U6GaFeCuO13 [P4bm, no. 100] by ML-r²SCAN (remark: without LO-TO splitting) → ω_max(Γ) 621 cm-1
ML Bi2Se3 contacted by Ag(111) by ML-r2SCAN+rVV10 with HSE06 band edges (remark: this method failed a lab check) → n-type SBH -0.89 eV
ThGe [Cmcm, no. 63], (010) face by ML-r2SCAN+rVV10 → workfunction 2.91 eV
Ba2Sr4Mg3V6O24 [P-1, no. 2] by ML-r2SCAN+U and HSE06 → ε_∞ 3.40